1. Be9TiAs3PN6 (P-1): ML-r²SCAN and HSE06 low-frequency dielectric constant 12.4